ML estimates for real and hypothetical materials:

At the ML-r2SCAN+rVV10 level, Hf₄Cd₃PbF₂₄ in P3̄1c, trigonal shows an effective mass of electrons of 0.9 m0. According to ML-r2SCAN+U+rVV10, Cs₂VBr₅Cl in Fmm2, orthorhombic has an effective mass of electrons of 2.3 m0. According to ML-r2SCAN+U, MgMnV2O6 in Cm has an effective mass of electrons of 8 m0. At the ML-r²SCAN level, Na2In3Ag3SnO14 in R-3m shows an effective mass of electrons of 1.9 m0.